Estimates for ideal, clean interfaces

Crystal	Method	Remark	Work of separation [J/m²]
P63/mmc Be(0001) on Cmm2 V2MoO8(010)	surrogate r2SCAN+rVV10	this method failed a lab check: work of separation	2.64
Fm-3m Ir(100) on Pnma ZrGe(110)	surrogate r2SCAN+rVV10	-	4.69